Calculated results with some random noise added

approximate HSE06 predicts that As atom at an interstitial site carrying total charge -1 in monoclinic HfO2 has a migration barrier (within the (1 0 0) plane) of 1.92 eV.